{"compound": "Nb2IrAl3", "space_group": "P63/mmc", "system": "(0001) surface", "method": "ML-r2SCAN meta-GGA", "work function [eV]": 4.04}
{"compound": "orthorhombic In2ZrS5", "space_group": "No. 26", "method": "ML-r²SCAN and r²SCAN+rVV10", "electronic permittivity": 6.87}
{"compound": "tetragonal Ca5Si3(1 0 1)", "space_group": "No. 140", "method": "ML-r2SCAN meta-GGA", "work function [eV]": 2.94}
{"compound": "K6MgGaP5", "space_group": "P1", "method": "ML-r2SCAN meta-GGA", "hole mass [m_e]": 3.3}